According to ML-r2SCAN with HSE06 band edges, LaPt2 on InGaP2(001) (remark: this method failed a lab check) has an electron Schottky barrier of 0.61 eV.
According to ML-r2SCAN with HSE06 band edges, a film of ScRh on SiGe(110) (remark: this method failed a lab check) has an electron Schottky barrier of 0.52 eV.
At the ML-r2SCAN with HSE06 band edges level, a film of ScIn<sub>3</sub> on AlGaN<sub>2</sub>(0001) (remark: this method failed a lab check) shows an electron Schottky barrier of 1.74 eV.
According to ML-r2SCAN with HSE06 band edges, a film of LaPd<sub>3</sub> on cadmium telluride (110) (remark: this method failed a lab check) has an electron Schottky barrier of -0.03 eV.
According to ML-r2SCAN with HSE06 band edges, a film of yttrium dicarbide on boron arsenide (001) (remark: this method failed a lab check) has an electron Schottky barrier of 1.20 eV.
According to ML-r2SCAN with HSE06 band edges, a film of V<sub>2</sub>B<sub>3</sub> on diamond(100) (remark: this method failed a lab check) has an electron Schottky barrier of 4.22 eV.
At the ML-r2SCAN with HSE06 band edges level, a film of hafnium nitride on diamond(100) (remark: this method failed a lab check) shows an electron Schottky barrier of 4.56 eV.
At the ML-r2SCAN with HSE06 band edges level, a film of lanthanum dihydride on AlGaN<sub>2</sub>(000-1) (remark: this method failed a lab check) shows an electron Schottky barrier of 1.98 eV.
At the ML-r2SCAN with HSE06 band edges level, a film of Zr<sub>3</sub>Ga<sub>2</sub> on InAlAs<sub>2</sub>(001) (remark: this method failed a lab check) shows an electron Schottky barrier of 0.46 eV.
According to ML-r2SCAN with HSE06 band edges, a film of ScAg on SiGe(110) (remark: this method failed a lab check) has an electron Schottky barrier of 0.48 eV.
According to ML-r2SCAN with HSE06 band edges, Sc3In on diamond(001) (remark: this method failed a lab check) has an electron Schottky barrier of 3.93 eV.
According to ML-r2SCAN with HSE06 band edges, a film of VPt<sub>3</sub> on F-terminated diamond(111) (remark: this method failed a lab check) has an electron Schottky barrier of 0.97 eV.
At the ML-r2SCAN with HSE06 band edges level, a film of lutetium diboride on Cd<sub>2</sub>SeTe(110) (remark: this method failed a lab check) shows an electron Schottky barrier of -0.14 eV.
According to ML-r2SCAN with HSE06 band edges, a film of Rh<sub>3</sub>Se<sub>8</sub> on Ga<sub>2</sub>AsSb(001) (remark: this method failed a lab check) has an electron Schottky barrier of 0.17 eV.
According to ML-r2SCAN with HSE06 band edges, a film of Rh<sub>2</sub>Ge on H-terminated diamond(111) (remark: this method failed a lab check) has an electron Schottky barrier of 4.78 eV.
According to ML-r2SCAN with HSE06 band edges, a film of La<sub>2</sub>Sb on gallium nitride (000-1) (remark: this method failed a lab check) has an electron Schottky barrier of 0.98 eV.
At the ML-r2SCAN with HSE06 band edges level, a film of ZrCu<sub>5</sub> on aluminum nitride (10-10) (remark: this method failed a lab check) shows an electron Schottky barrier of 2.50 eV.
According to ML-r2SCAN with HSE06 band edges, Ti2Ga on GaN(000-1) (remark: this method failed a lab check) has an electron Schottky barrier of 0.61 eV.
At the ML-r2SCAN with HSE06 band edges level, a film of Sc<sub>5</sub>Si<sub>3</sub> on silicon(110) (remark: this method failed a lab check) shows an electron Schottky barrier of 0.26 eV.
According to ML-r2SCAN with HSE06 band edges, a film of ruthenium aluminide on α-Ga<sub>2</sub>O<sub>3</sub>(0001) (remark: this method failed a lab check) has an electron Schottky barrier of 0.35 eV.
At the ML-r2SCAN with HSE06 band edges level, a film of TiPdGe on InGaAs<sub>2</sub>(001) (remark: this method failed a lab check) shows an electron Schottky barrier of -0.10 eV.
At the ML-r2SCAN with HSE06 band edges level, La2Ni3 on c-BN(001) (remark: this method failed a lab check) shows an electron Schottky barrier of 3.69 eV.
At the ML-r2SCAN with HSE06 band edges level, ZrSi2 on ZnO(0001) (remark: this method failed a lab check) shows an electron Schottky barrier of -0.80 eV.
At the ML-r2SCAN with HSE06 band edges level, Hf2Si on AlP(001) (remark: this method failed a lab check) shows an electron Schottky barrier of 0.50 eV.
At the ML-r2SCAN with HSE06 band edges level, a film of ScNi<sub>2</sub>Ga on InGaAs<sub>2</sub>(001) (remark: this method failed a lab check) shows an electron Schottky barrier of -0.34 eV.
According to ML-r2SCAN with HSE06 band edges, a film of tin triphosphide on 4H-SiC(0001) (remark: this method failed a lab check) has an electron Schottky barrier of 0.63 eV.
According to ML-r2SCAN with HSE06 band edges, ZrNi2Si2 on ZnO(10-10) (remark: this method failed a lab check) has an electron Schottky barrier of -0.26 eV.
At the ML-r2SCAN with HSE06 band edges level, a film of Mn<sub>2</sub>Ga<sub>5</sub> on CdZnTe<sub>2</sub>(001) (remark: this method failed a lab check) shows an electron Schottky barrier of 0.59 eV.
According to ML-r2SCAN with HSE06 band edges, a film of PtSn<sub>2</sub> on SiGe(110) (remark: this method failed a lab check) has an electron Schottky barrier of 0.83 eV.
According to ML-r2SCAN with HSE06 band edges, VSi2 on GaAs(110) (remark: this method failed a lab check) has an electron Schottky barrier of 0.60 eV.
At the ML-r2SCAN with HSE06 band edges level, a film of MgEr on zinc oxide (10-10) (remark: this method failed a lab check; 4f levels left out) shows an electron Schottky barrier of -0.20 eV.
At the ML-r2SCAN with HSE06 band edges level, a film of NbZn<sub>3</sub> on 6H-SiC(000-1) (remark: this method failed a lab check) shows an electron Schottky barrier of 1.62 eV.